Subject: P4/ncc Na$_3$IO$_5$ ML-estimated cell parameter a
Hi, the value is 5.463 Å.